These calculated values have been blurred a little, so none is exact

1. zinc-blende boron arsenide, Co interstitial migration, charge state 0, unpaired electrons: 1: approximate HSE06 3D migration barrier 1.51 eV
2. theta-aluminum oxide, Al vacancy defect (VAl): approximate HSE06 (remark: v_Al(+2) can rearrange into a lower defect; the host may rearrange around v_Al(+2); the host may rearrange around v_Al(+1)) transition level ε(2+/+) measured from the VBM 0.54 eV
3. zinc-blende cadmium telluride, complex of a Te vacancy defect and an In-on-Cd substitution (VTe–InCd): approximate HSE06 pair binding energy (positive = bound) for In_Cd• + v_Te× → (In_Cd–v_Te)• 0.67 eV
4. 2H-molybdenum disulphide (space group P6₃/mmc, No. 194), complex of a S vacancy defect and a S vacancy defect (VS–VS): approximate HSE06 pair binding energy (positive = bound) for EF at the VBM 0.07 eV